Formula, Symmetry, System, Functional, Remark, Result
"β-Al0.5In0.5GaO3–β-Al0.5In0.25Ga1.25O3 heterointerface, (001) orientation, at the in-plane lattice constant of β-Al0.25In0.25Ga1.5O3", -, -, an ML model of a dielectric-dependent hybrid + spin-orbit coupling, this method failed a lab check, valence-band offset (β-Al0.5In0.5GaO3 minus β-Al0.5In0.25Ga1.25O3) 0.12 eV
C14H22CoN4O12, "P-1, no. 2", substitutional P impurity at the N site, ML-HSE, further charges may be stable, donor level (0/+1) above E_v 0.91 eV
rhombohedral LiPb(11-20)/YBr(001) [P42/ncm] interface, -, -, ML-r2SCAN+rVV10, this method failed a lab check, W_sep 0.37 J m⁻²
a-AsSeS (atomic ratio As:Se:S = 36:47:17), -, -, ML-r²SCAN, a learned potential made the glass, ε_s 10.3
Rb(HF)(H2PO4), "P-1, no. 2", -, ML-r²SCAN, -, rigidity modulus 8.7 GPa
AlInSi6H3Cl7, P3m1, -, ML-r2SCAN+rVV10, -, formation energy from the elements -0.84 eV atom⁻¹
Y2AuIn3 (1 0 0), "Pmm2, no. 25", -, ML-r²SCAN, -, workfunction 3.66 eV
amorphous Zn88Na12 oxide, -, -, ML-r²SCAN, a learned potential made the glass, ε_s 11.4